Estimated by a model fitted to DFT

## FeNi3(100)/K2PdCl4(001) stack
surrogate r2SCAN+rVV10 results
remark: this method failed a lab check: work of separation
interface separation energy: 0.29 J/m^2

## TiAl3(001)/HoAs(100) stack
surrogate r2SCAN+rVV10 results
interface separation energy: 1.66 J/m^2

## TiN(100)/InF3(01-12) stack
surrogate r2SCAN+rVV10 results
remark: this method failed a lab check: work of separation
interface separation energy: 1.24 J/m^2

## K(110) in contact with wurtzite-type GaN(11−20)
surrogate r2SCAN+rVV10 results
remark: this method failed its lab check
work of interfacial separation per unit area: 0.81 J/m^2

## BaSe3(100)/Sb2Te2Se(0001) stack
surrogate r2SCAN+rVV10 results
interface separation energy: 0.32 J/m^2

## W2B(211)/TiGa3(101) stack
surrogate r2SCAN+rVV10 results
interface separation energy: 4.13 J/m^2

## WN(10-10)/NaLuS2(0001) stack
surrogate r2SCAN+rVV10 results
remark: this method failed a lab check: work of separation
interface separation energy: 0.51 J/m^2

## Nb3Si(100)/Fe2B(001) stack
surrogate r2SCAN+rVV10 results
interface separation energy: 4.57 J/m^2

## VNi3(001)/β-Co(110) stack
surrogate r2SCAN+rVV10 results
interface separation energy: 4.96 J/m^2

## Pm-3m Ti3AlC(100) on Pa-3 PdAs2(110)
surrogate r2SCAN+rVV10 results
interface separation energy: 2.77 J/m^2

## Nb3Ge(111)/TiB(101) stack
surrogate r2SCAN+rVV10 results
interface separation energy: 4.68 J/m^2

## Fm-3m Ir(110) on R-3m Sr2NI(11-20)
surrogate r2SCAN+rVV10 results
remark: this method failed a lab check: work of separation
interface separation energy: 2.02 J/m^2

## I4/mmm Y2BiO2(101) on P63/m PrBr3(10-10)
surrogate r2SCAN+rVV10 results
remark: this method failed a lab check: work of separation
interface separation energy: 0.6 J/m^2

## I23 Bi12SiO20(100) on P4/mmm K2PtCl4(001)
surrogate r2SCAN+rVV10 results
interface separation energy: 0.6 J/m^2

## CuAu(101) in contact with α-MoB-type MoB(110)
surrogate r2SCAN+rVV10 results
remark: this method has passed no lab check, and failed one on pairs that react
work of interfacial separation per unit area: 2.81 J/m^2

## Zr3Te(100)/Li(110) stack
surrogate r2SCAN+rVV10 results
interface separation energy: 1.5 J/m^2